- amorphous As77Zn23 oxide: ML-r²SCAN (remark: a learned potential made the glass) static dielectric constant 9.1
- glassy tin germanium hafnium aluminum oxide (Sn0.73Ge0.12Hf0.1Al0.05O1.975): ML-r²SCAN (remark: a learned potential made the glass) static dielectric constant 14.2
- amorphous In61Zn23Sn16 oxide: ML-r²SCAN (remark: a learned potential made the glass) static dielectric constant 15.6
- amorphous As59Se28Te13: ML-r²SCAN (remark: a learned potential made the glass) static dielectric constant 15.1